## sodium magnesium iron oxide Na8MgFe5O11 [Cmcm, no. 63]
ML-r²SCAN+U results
distance to the next conduction band of its spin: 0.16 eV

## strontium calcium iridium oxide Sr3CaIrO6 [C2/c, no. 15]
ML-r2SCAN results
distance to the next conduction band of its spin: 0.00 eV

## CrKr2F10 [R-3m, no. 166]
ML-r2SCAN results
distance to the next conduction band of its spin: 0.03 eV

## K2MnCrBr6 [I4/m]
ML-r²SCAN+U+rVV10 results
distance to the next conduction band of its spin: 1.17 eV

## strontium neptunium fluoride Sr2NpF3 [C2/m, no. 12]
ML-r²SCAN+rVV10 results
distance to the next conduction band of its spin: 0.29 eV

## CoV2(As2O7)2 [P21/c]
ML-r²SCAN+U results
distance to the next conduction band of its spin: 0.00 eV

## strontium actinium plutonium selenide Sr2AcPuSe6 [P21/c, no. 14]
ML-r2SCAN results
distance to the next conduction band of its spin: 0.00 eV

## silver chromium iridium sulfide Ag4CrIr3S8 [R-3m, no. 166]
ML-r2SCAN results
distance to the next conduction band of its spin: 0.20 eV

## chromium vanadium tungsten oxide CrVW2O8 [Cmmm, no. 65]
ML-r²SCAN+U results
distance to the next conduction band of its spin: 0.54 eV

## Co5AsO8 [C2/c, no. 15]
ML-r²SCAN+U results
distance to the next conduction band of its spin: 0.03 eV

## Rb8NpPa6NbS12O12 [Im-3m, no. 229]
ML-r2SCAN results
distance to the next conduction band of its spin: 0.01 eV

## actinium iron molybdenum oxide Ac2FeMoO6 [P-1, no. 2]
ML-r²SCAN+U results
distance to the next conduction band of its spin: 0.31 eV

## LiPuO2(PO4) [P-1, no. 2]
ML-r2SCAN results
distance to the next conduction band of its spin: 0.04 eV

## columbite-type MnV2O6
ML-r²SCAN+U results
distance to the next conduction band of its spin: 0.01 eV

## cesium rubidium manganese chloride Cs2RbMnCl6 [I4/mmm, no. 139]
ML-r²SCAN+U+rVV10 results
distance to the next conduction band of its spin: 3.64 eV

## CsUH2Cl8 [P-1, no. 2]
ML-r²SCAN+rVV10 results
distance to the next conduction band of its spin: 0.03 eV